Output of a DFT surrogate for real and hypothetical materials

We ran ML-r²SCAN+U on Ca1 Co1 O6 Te1 [C2] and found that its effective mass (holes) is 6 mₑ.
We ran ML-r²SCAN on W63Ga37 amorphous alloy (remark: a learned potential made the glass) and found that its formation energy E_f is 0.3 eV atom⁻¹.
When Mo1 Ni1 Ti2 [P4/mmm] is calculated with ML-r²SCAN, quasi-harmonic to first order, the mean linear thermal expansion coefficient at room temperature from r2SCAN is 8 ppm/K.
We ran ML-DD-RSH-CAM on yttrium-site zirconium in Ag1 Te2 Y1 [P-421m] (remark: further charges may be stable) and found that its (+/0) thermodynamic transition level above the valence band edge is 0.7 eV.
When Ba3PaP3O [Pnma] is calculated with ML-HSE06, the estimated VBM–CBM gap is 1.4 eV.
We ran ML-r²SCAN+rVV10 with HSE06 band edges on monolayer BiOI on ZrSiS (remark: this method failed a lab check) and found that its electron Schottky barrier is 0.0 eV.
When crystalline AlZr in contact with a-ZrO2, with 7 O/nm² at the interface is calculated with ML-r²SCAN (remark: a learned potential made the glass; this method failed a lab check), the eWF is 3.6 eV.
When Cs1 Ni2 Pt3 [P6/mmm] is calculated with ML-r²SCAN, the B0 is 111 GPa.
When the (110) surface of SrZnTe2 [I-42d] (from the bulk band edges) is calculated with ML-HSE06, the ionisation energy is 4.9 eV.
We ran ML-r²SCAN+rVV10 on the Au(110)/single-layer HfS2 junction and found that its unrelaxed work of adhesion is 0.7 J/m2.
We ran ML-r²SCAN on C8 Mo1 V15 [P4/mmm] and found that its estimated VBM–CBM gap is 0.0 eV.
We ran ML-r²SCAN with HSE06 band edges on germanium on the zinc site in zinc germanium arsenide (ZnGeAs2) [I-42d] (in the growth that favours it most) (remark: further charges may be stable) and found that its energy of defect formation with the Fermi level at the gap centre is 1.1 eV.